Estimated by a model fitted to DFT

| crystal | method | remark | ideal work of separation (W_sep) [J/m²] |
|---|---|---|---|
| cubic YPt2(110)/cubic ScB12(110) interface | surrogate r2SCAN+rVV10 | - | 4.04 |
| Pm-3m ThRh3(100) on P63mc CdS(10-10) | surrogate r2SCAN+rVV10 | this method failed a lab check: work of separation | 2.42 |
| cubic Al(111)/tetragonal Bi2O2Te(112) interface | surrogate r2SCAN+rVV10 | this method failed a lab check: work of separation | 0.86 |
| tetragonal La2Pd2O5(110)/orthorhombic SiSe2(100) interface | surrogate r2SCAN+rVV10 | - | 0.55 |
| trigonal B2O3(01-11)/cubic RuSi(110) interface | surrogate r2SCAN+rVV10 | - | 0.31 |
| monoclinic Ni3Sn4(100)/hexagonal Ti3SiC2(0001) interface | surrogate r2SCAN+rVV10 | - | 3.83 |
| hexagonal Nb4AlC3(0001)/orthorhombic Pd3B(001) interface | surrogate r2SCAN+rVV10 | - | 4.06 |
| cubic AuZn(100)/tetragonal PrOBr(001) interface | surrogate r2SCAN+rVV10 | this method failed a lab check: work of separation | 0.35 |